| Crystal | Symmetry | System | Functional | Remark | Result |
|---|---|---|---|---|---|
| copper-cobalt-hafnium metallic glass (43 at.% Cu, 34 at.% Co and 23 at.% Hf) | - | - | ML-DFT (r2SCAN) | a learned potential made the glass | density 10.97 g/cm³ |
| Cr₂AlC(0001) on top of TlBiS₂(101̄4) | - | - | ML-r2SCAN+rVV10 with HSE06 band edges | this method failed a lab check | electron barrier -0.25 eV |
| MgB₃Rh₄ | Pmmm, #47 | rhodium vacancy hopping, path: the easiest | ML-r2SCAN on a learned potential's paths | - | migration barrier 2.61 eV |
| HfPd₂Pt₆ | Immm, #71 | - | ML-DFT (r2SCAN) | - | shear modulus 76 GPa |
| RhPt₃Ge₂ | Pmc2₁, #26 | - | ML-DFT (r2SCAN) | - | formation energy -0.43 eV/atom |
| K₆Li₉Fe₅O₁₅ | R3m, #160 | - | ML-DFT (r2SCAN) | - | mean electron effective mass 17.9 m_e |
| Sb₂HgGeTe₂S₂ | C2, #5 | sulfur vacancy, Δμ at the growth limit of lowest defect ΔHf | ML-r2SCAN+rVV10 with HSE06 band edges | further charges may be stable | formation energy with Fermi level in mid gap 0.83 eV |
| Rb2CdSnTe4 | I-42m | - | ML-r2SCAN+rVV10 | - | mean electron effective mass 0.35 m_e |
| Na₂BeSnSe₄ | I4̄2m, #121 | tin-on-sodium antisite defect | ML-r2SCAN with HSE06 band edges | further charges may be stable | transition level above valence band (+1/0) 1.61 eV |
| La4Mg3Pt9 | P4/mmm | - | ML-PBEsol+SOC | - | phonon-limited resistivity at 300 K 22.8 μΩ cm |
| Na₂₄OSe₇F₈ | R3, #146 | - | ML-GW (G0W0 from HSE06) | - | estimated band gap 4.47 eV |
| PdN2Se | Cmcm | - | ML-r2SCAN+rVV10 | - | bulk modulus 18.6 GPa |
| KNiIrCl₆ | P312, #149 | - | ML-r2SCAN+U+rVV10 | - | formation energy -1.15 eV/atom |
| a-Si₂₀.₁Al₁₁.₆Ti₃.₅O₆₄.₇ | - | - | ML-DFT (r2SCAN) | a learned potential made the glass | formation energy -2.99 eV/atom |
| AgZn₄Ga₅ | C2/m, #12 | - | ML-DFT (r2SCAN) | - | formation energy 0.09 eV/atom |
| Zn₂Be₈PoTe₉ | P1, #1 | - | ML-HSE06+SOC | - | mean electron effective mass 0.45 m_e |